Surrogate-model predictions

{"formula": "LaRh2(110) (Fd-3m)/Bi2O3(10-1) (P21/c) junction", "xc": "ML-estimated r2SCAN+rVV10", "remark": "this method failed a lab check: work of separation", "work of separation (WoS) [J/m²]": 1.81}
{"formula": "ZrSi2(010) (Cmcm)/Cu3Au(100) (Pm-3m) junction", "xc": "ML-estimated r2SCAN+rVV10", "work of separation (WoS) [J/m²]": 4.27}
{"formula": "Cr(110) on Li2CO3(001) (zabuyelite structure)", "xc": "ML-estimated r2SCAN+rVV10", "remark": "this method failed a lab check: a work of adhesion's change between two substrates", "interfacial cleavage energy [J/m²]": 0.44}
{"formula": "Ta3B2(110) (P4/mbm)/LaTaO4(001) (P21/c) junction", "xc": "ML-estimated r2SCAN+rVV10", "remark": "this method failed a lab check: work of separation", "work of separation (WoS) [J/m²]": 1.99}
{"formula": "P-3m1 CaO2H2(0001) on R-3c Al2O3(0001)", "xc": "ML-estimated r2SCAN+rVV10", "work of separation (WoS) [J/m²]": 1.22}
{"formula": "Hf5Al3N(10-10) (P63/mcm)/CaF2(110) (Fm-3m) junction", "xc": "ML-estimated r2SCAN+rVV10", "remark": "this method failed a lab check: work of separation", "work of separation (WoS) [J/m²]": 0.82}
{"formula": "I41/a SrMoO4(001) on Pca21 CoAsS(010)", "xc": "ML-estimated r2SCAN+rVV10", "work of separation (WoS) [J/m²]": 1.07}
{"formula": "ZnO(11-20) (P63mc)/LaGaO3(100) (Pnma) junction", "xc": "ML-estimated r2SCAN+rVV10", "work of separation (WoS) [J/m²]": 1.44}